# Output of a DFT surrogate for known or invented materials (not simulated directly)

With ML-r²SCAN+rVV10, we obtain for amorphous Sn17Se83 (remark: a learned potential made the glass) a ρ of 4.56 g/cc.
With ML-r²SCAN+rVV10 with HSE06 band edges, we obtain for an orthorhombic CaNb2O4(010)/orthorhombic AgCu2PS4(110) stack an Ev(CaNb2O4) - Ev(AgCu2PS4) of 1.75 eV.
With ML-DFT-r2SCAN, we obtain for amorphous Ta58Ti22Co20 oxide (remark: a learned potential made the glass) a static relative permittivity of 19.8.
Calculations on ZrNi2Si2 on top of α-Ga2O3(11-20) with ML-DFT-r2SCAN yield an interfacial energy of -1.79 J m⁻².
Calculations on the Sc2MgPb (100) surface (Fm-3m, no. 225) with ML-DFT-r2SCAN yield a work function of 3.41 eV.
Calculations on a Co-on-B substitution (CoB) in BN (P6_3/mmc, no. 194) with ML-DFT-HSE06 (remark: further charges may be stable) yield a charge-state transition level (+/0) referenced to the VBM of 0.74 eV.
With ML-DFT-r2SCAN, we obtain for Tb3Y6Ge14Mo3Au6 (R-3m) an E_form of -0.69 eV atom⁻¹.
With ML-DFT-r2SCAN, we obtain for the RhNiPt2 (112) surface (P4/mmm, no. 123) a work function of 5.14 eV.
Calculations on Ba3Au2Ti2 (Immm, no. 71) with ML-DFT-r2SCAN yield an ωp of 1.93 eV.
Calculations on LaNi4CuIn2 (R-3m, no. 166) with ML-DFT-r2SCAN yield an ωp of 4.21 eV.
Calculations on the orthorhombic CuTe(001)/trigonal HfSe2(0001) contact with ML-r²SCAN+rVV10 with HSE06 band edges (remark: this method failed a lab check) yield an electron Schottky barrier of 0.29 eV.
Calculations on arsenic in gold at 700 K with ML-DFT-r2SCAN yield a free energy of solute segregation to grain boundaries of -0.38 eV.